Compound & Functional & Remark & Density [g/cm³] \\
\hline
melt-quenched amorphous Ga$_{28}$Si$_{27}$Sb$_{4}$Te$_{41}$ (at.%) & ML-r2SCAN+rVV10 & a learned potential made the glass & 4.83 \\